Rough figures, taken from calculations and perturbed at random.

As for interstitial silicon diffusion in rhombohedral YOF (net charge 0) (remark: In r2SCAN a form with the displaced host atom further from the guest, or the host further rearranged, lies up to 0.4 eV below the lowest compact form; In r2SCAN the search met a form with two or more host atoms on other elements' sites, 1.7 eV under the path's top), the migration barrier (within the (0 0 1) plane) with approximate DFT (r2SCAN) comes out at 0.9 eV.
For In0.25Al0.75As/InP, coherently strained to (001)-oriented InP, approximate HSE06 + SOC gives the electron barrier from the first layer into the second as about -0.7 eV.
Approximate hybrid DFT (HSE06) migration barrier (along [0 0 1]) for interstitial gold diffusion in zircon-type HfSiO4 (singly positive): about 0.05 eV.
If approximate r2SCAN with HSE06 band edges is used for ZrSi on Si(111), with segregated S (remark: this method failed its lab check), the resulting electron barrier is about 0.69 eV.
Approximate r2SCAN+rVV10 with HSE06 band edges puts the electron barrier from the lower sheet into the upper for BiOCl on MoS2 at -0.98 eV.
At the approximate DFT (r2SCAN) level, the upper bound on the migration barrier (in all three dimensions) for interstitial helium diffusion in orthorhombic NiSi is 1.1 eV.
Approximate r2SCAN+rVV10 with HSE06 band edges valence offset (film less substrate) for PbSe (100) (Fm-3m) covered by Sr2ZnN2 (001) (I4/mmm): -0.15 eV.
For a system consisting of RbTbSe2 (0001) (R-3m) covered by SrAgP (0001) (P63/mmc) (remark: 4f levels left out), the approximate r2SCAN+rVV10 with HSE06 band edges conduction offset (film less substrate) is about 0.6 eV.
For a system consisting of sample 15 of the Si0.5Ge0.5/amorphous Ti0.50(Si,Ge)0.50 junction with the Ge atom at site 4 of plane 2 (first shell: 4 Ge) replaced by Sb, the approximate r2SCAN (VASP, relaxed, force limit: 0.01, spin orbit: False) shift of the electron barrier is -0.55 eV.
Modelling BAs (110) (F-43m) covered by Si3N4 (10-10) (P63/m) with approximate r2SCAN+rVV10 with HSE06 band edges, one finds that the valence offset (film less substrate) is about -1.33 eV.
Approximate DFT (r2SCAN) migration barrier (in all three dimensions) for interstitial tantalum diffusion in In1 P1 (net charge +4, unpaired electrons: 1): 2.05 eV.
The value we adopt for the approximate DFT (r2SCAN) transition level above valence band (-2/-3) of a titanium–yttrium defect pair (Ti_Hf–Y_Hf) in o-HfO2 (Pca21, orthorhombic) is about 4.7 eV.
Result for the Si0.5Ge0.5/Si(111) heterojunction with Tl on an interfacial Ge or Si site (0.65×10¹⁴ cm⁻²) (remark: the alloy is an ordered stand-in), approximate DFT (r2SCAN) level, segregation energy (from the interior of Si): about -0.12 eV.
With exchange and correlation described by approximate DFT (r2SCAN), the upper bound on the migration barrier (in all three dimensions) for interstitial tin diffusion in α-quartz SiO2 (doubly positive) (remark: The lowest form's or the saddle's largest moves, in the smaller cell and then in HSE06, add up to over 0.8 Å, so HSE06's value is less sure) is about 1.53 eV.
Modelling a TiRe/Si (111) stack (remark: this method failed its lab check) with approximate r2SCAN with HSE06 band edges, one finds that the electron barrier is 0.18 eV.
System: Ge/Si0.375Ge0.5625Sn0.0625, coherently strained to (001)-oriented Ge; functional: approximate HSE06 + SOC; electron barrier from the first layer into the second: -0.03 eV.
What does approximate PBE0 give for the transition level above valence band (-2/-4) of an oxygen–phosphorus defect pair (O_N–P_Si) in β-Si3N4 (remark: some electrons of O_N–P_Si(-4) may be the host's own; O_N–P_Si(-4) may not be converged)? about 6.01 eV.
